Approximate values: calculated results with some random noise added.

In approximate DFT-r2SCAN, the E_mig for 3D diffusion associated with interstitial gallium (Gaᵢ) diffusion in zinc-blende BN (+1 charge state) is about 5.43 eV.
The entry for interstitial oxygen (Oᵢ) diffusion in zinc-blende CdTe (-2 charge state) (remark: The lowest form's or the saddle's largest moves, in the smaller cell and then in HSE06, add up to over 0.8 Å, so HSE06's value is less sure) records the approximate DFT-HSE06 E_mig for 3D diffusion as about 1.75 eV.
For interstitial zirconium (Zrᵢ) diffusion in bixbyite Sc₂O₃ (+2 charge state), the E_mig for 3D diffusion at the approximate DFT-r2SCAN level of theory is about 1.50 eV.
Evaluating the energy barrier for migration along [0 0 1] for zirconium-vacancy-assisted migration of zirconium-site titanium in monoclinic ZrO₂ (-4 charge state) with approximate DFT-HSE06 gives about 2.6 eV.
Here the E_mig for 3D diffusion for Au migration by the interstitial mechanism in Al2O3 (R-3c, corundum, charge +1) is given by approximate DFT-HSE06 as about 1.44 eV.
